Learned estimates of DFT results for materials that may not exist (not first-principles results)

ML-r²SCAN+rVV10 with HSE06 band edges run on silicon disulfide in P2₁/c, Sb incorporated on the Si sublattice (Sb_Si) (remark: further charges may be stable) finished: (0/+) CTL above the VBM = 1.77 eV
ML-DFT-HSE06 run on strontium tungstate in I4₁/a, Dy incorporated on the Sr sublattice (Dy_Sr) (remark: further charges may be stable; 4f levels left out) finished: (0/+) CTL above the VBM = 4.97 eV
ML-DFT-HSE06 run on germanium dioxide in P3₁21, Ti incorporated on the Ge sublattice (Ti_Ge) (remark: further charges may be stable) finished: (0/+) CTL above the VBM = 0.54 eV
ML-r²SCAN with HSE06 band edges run on zincblende magnesium telluride, O incorporated on the Te sublattice (O_Te) (remark: further charges may be stable) finished: (0/+) CTL above the VBM = 0.16 eV
ML-r²SCAN with HSE06 band edges run on KAlO2 in R-3m, O vacancy (remark: further charges may be stable) finished: (0/+) CTL above the VBM = 4.16 eV
ML-DFT-HSE06 run on Cr₄SiS₈ in F4̄3m, Al incorporated on the Si sublattice (Al_Si) (remark: further charges may be stable) finished: (0/+) CTL above the VBM = 0.08 eV
ML-DD-RSH-CAM run on Ba₄Al₄VO₁₂ in Cm, O monovacancy (v_O) (remark: further charges may be stable) finished: (0/+) CTL above the VBM = 3.85 eV
ML-DFT-HSE06 run on Na₂PtH₆ in Fm3̄m, Cr incorporated on the Na sublattice (Cr_Na) (remark: further charges may be stable) finished: (0/+) CTL above the VBM = 3.32 eV
ML-r²SCAN with HSE06 band edges run on hilgardite-type Ba₂B₅O₉Cl, Cl monovacancy (V_Cl) (remark: further charges may be stable) finished: (0/+) CTL above the VBM = 4.97 eV
ML-r²SCAN with HSE06 band edges run on InGa₃N₄ in P3m1, C incorporated on the N sublattice (C_N) (remark: further charges may be stable) finished: (0/+) CTL above the VBM = 0.18 eV
ML-DFT-HSE06 run on MgCd₃Te₄ in P4̄3m, In incorporated on the Cd sublattice (In_Cd) (remark: further charges may be stable) finished: (0/+) CTL above the VBM = 1.96 eV
ML-DD-RSH-CAM run on sodium selenide in Fm3̄m, Li interstitial defect (Liᵢ) (remark: further charges may be stable) finished: (0/+) CTL above the VBM = 4.19 eV
ML-DFT-r2SCAN run on silicon carbide in F4̄3m, N incorporated on the C sublattice (N_C) (remark: further charges may be stable) finished: (0/+) CTL above the VBM = 2.18 eV
ML-r²SCAN with HSE06 band edges run on BaNiO₂ in Cmcm, N incorporated on the O sublattice (N_O) (remark: further charges may be stable) finished: (0/+) CTL above the VBM = 0.59 eV
ML-DD-RSH-CAM run on MgAl₄As₄Te in P2₁, Nb incorporated on the Te sublattice (Nb_Te) (remark: further charges may be stable) finished: (0/+) CTL above the VBM = 0.71 eV
ML-r²SCAN with HSE06 band edges run on InGa2P3 in P-4m2, P vacancy (remark: further charges may be stable) finished: (0/+) CTL above the VBM = 1.10 eV